ML-r2SCAN+rVV10 with HSE06 band edges predicts that a film of NiS(02-21) [R3m] on Ta2O5(110) [C2/c] (remark: this method failed a lab check) has a barrier height ΦBp of 2.38 eV. ML-r2SCAN+rVV10 with HSE06 band edges predicts that a film of TiB2(0001) [P6/mmm] on BaSb2O6(10-11) [P-31m] (remark: this method failed a lab check) has a barrier height ΦBp of 4.44 eV. ML-r2SCAN+rVV10 with HSE06 band edges predicts that a film of C(0001) [P6_3/mmc] on 4H SiC(10-10) (remark: this method failed a lab check) has a barrier height ΦBp of 1.65 eV. ML-r2SCAN+rVV10 with HSE06 band edges gives a film of NiAl(110) [Pm-3m] on HgF2(111) [Fm-3m] (remark: this method failed a lab check) a barrier height ΦBp of 2.68 eV. ML-r2SCAN+rVV10 with HSE06 band edges gives a film of Al(111) [Fm-3m] on SrGd2O4(001) [Pnma] (remark: this method failed a lab check; 4f levels left out) a barrier height ΦBp of 3.94 eV. ML-r2SCAN+rVV10 with HSE06 band edges predicts that a film of WSi2(001) [I4/mmm] on Cu2ZnGeSe4(001) [I-42m] (remark: this method failed a lab check) has a barrier height ΦBp of 0.63 eV. ML-r2SCAN+rVV10 with HSE06 band edges predicts that a film of Cu2SnTe3(010) [Imm2] on ZrO2(001) [P4_2/nmc], fit 3 (remark: this method failed a lab check) has a barrier height ΦBp of 4.34 eV. ML-r2SCAN+rVV10 with HSE06 band edges gives a film of InTe(111) [Fm-3m] on OsAl2(001) [I4/mmm] (remark: this method failed a lab check) a barrier height ΦBp of 0.48 eV. ML-r2SCAN+rVV10 with HSE06 band edges predicts that P-3m1 Ta2C(0001) on P4/nmm LaSF(001) (remark: this method failed a lab check) has a barrier height ΦBp of 2.57 eV. ML-r2SCAN+rVV10 with HSE06 band edges gives a film of Mo(111) [Im-3m] on K3Sb(0001) [P6_3/mmc], fit 4 (remark: this method failed a lab check) a barrier height ΦBp of 1.31 eV. ML-r2SCAN+rVV10 with HSE06 band edges gives P63/mmc Ti(0001) on P21 HfZrO4(001) [ferroelectric hafnia (100)] (remark: this method failed a lab check) a barrier height ΦBp of 4.59 eV. ML-r2SCAN+rVV10 with HSE06 band edges predicts that Pm-3m TbZn(110) on P-3m1 Ge2Sb2Te5(0001) (remark: this method failed a lab check; 4f levels left out) has a barrier height ΦBp of 0.35 eV.